Predictions of a model fitted to DFT for real and hypothetical materials (not simulated directly):

ML-r²SCAN+rVV10 run on CuPd(110)/PbWO4(001) interface (remark: this method failed a lab check) finished: work of separation = 0.84 J/m2
ML-r²SCAN+rVV10 with HSE06 band edges run on monolayer ZrS2 on Cu(100) (remark: this method failed a lab check) finished: electron injection barrier = 0.37 eV